Estimated by a model fitted to DFT

[ML-estimated r2SCAN+rVV10] CsCl-type PrHg (110)/hexagonal MoTe2 (0001) stack (remark: this method failed a lab check: work of separation): work of separation = 0.94 J/m²
[ML-estimated r2SCAN+rVV10] Ga (010) on a NiSi (210) substrate (remark: this method has passed no lab check, and failed one on pairs that react): work of separation = 2.25 J/m²
[ML-estimated r2SCAN+rVV10] I4/mcm Mo5Si3(110) on P63/mcm Zr5Ge3(10-10): work of separation = 3.78 J/m²
[ML-estimated r2SCAN+rVV10] Nb (110) on a PtCoO2 (11−20) substrate (remark: this method has passed no lab check, and failed one on pairs that react): work of separation = 4.14 J/m²
[ML-estimated r2SCAN+rVV10] β-W (111)/monoclinic CoGe (110) stack: work of separation = 5.33 J/m²
[ML-estimated r2SCAN+rVV10] cubic LaPb3 (110)/tetragonal Pr2O2Te (101) stack (remark: this method failed a lab check: work of separation): work of separation = 0.87 J/m²
[ML-estimated r2SCAN+rVV10] Im-3m Na(110) on Pm-3m YPt3(110): work of separation = 2.23 J/m²
[ML-estimated r2SCAN+rVV10] A15 Cr3Si (100)/cubic YZn (100) stack: work of separation = 3.41 J/m²
[ML-estimated r2SCAN+rVV10] Pnma PtSi(011) on P63/mmc CrSb(0001): work of separation = 1.99 J/m²
[ML-estimated r2SCAN+rVV10] tetragonal Nb3B2 (100)/rhombohedral AlF3 (11-20) stack (remark: this method failed a lab check: work of separation): work of separation = 0.91 J/m²
[ML-estimated r2SCAN+rVV10] I41/amd WB(112) on P4/nmm BiOCl(001) (remark: this method failed a lab check: work of separation): work of separation = 0.58 J/m²
[ML-estimated r2SCAN+rVV10] rock-salt KI (100)/orthorhombic Na2PtO2 (010) stack: work of separation = 0.48 J/m²
[ML-estimated r2SCAN+rVV10] hexagonal YCu5 (11-21)/hexagonal ZrB2 (10-11) stack: work of separation = 3.27 J/m²
[ML-estimated r2SCAN+rVV10] P63/mcm Y5Si3(10-10) on Pm-3m Ni3Ge(110): work of separation = 4.25 J/m²
[ML-estimated r2SCAN+rVV10] P63/mmc Zr(0001) on I4/mmm Bi2O2Se(101) (remark: this method failed a lab check: work of separation): work of separation = 4.53 J/m²
[ML-estimated r2SCAN+rVV10] I41/amd Mo2N(001) on Cmcm NiB(110): work of separation = 3.52 J/m²
[ML-estimated r2SCAN+rVV10] fcc Cu (111)/orthorhombic Ca3SiO (001) stack (remark: this method failed a lab check: work of separation): work of separation = 1.43 J/m²
[ML-estimated r2SCAN+rVV10] orthorhombic CaTi2O4 (001)/zircon-type ZrSiO4 (110) stack (remark: this method failed a lab check: work of separation): work of separation = 1.39 J/m²
[ML-estimated r2SCAN+rVV10] trirutile MgTa2O6 (100)/cubic PbS (100) stack: work of separation = 0.35 J/m²
[ML-estimated r2SCAN+rVV10] rutile IrO2 (100)/bcc Mo (100) stack: work of separation = 4.94 J/m²
[ML-estimated r2SCAN+rVV10] P63/mmc Hf(0001) on Pa-3 PdAs2(111): work of separation = 3.71 J/m²
[ML-estimated r2SCAN+rVV10] hexagonal Pd2Si (10-10)/fcc Pd (111) stack: work of separation = 3.69 J/m²
[ML-estimated r2SCAN+rVV10] tetragonal YB4 (001)/orthorhombic IrSi (011) stack: work of separation = 3.05 J/m²
[ML-estimated r2SCAN+rVV10] rhombohedral MoS2 (0001)/hexagonal K3Bi (10-10) stack: work of separation = 0.34 J/m²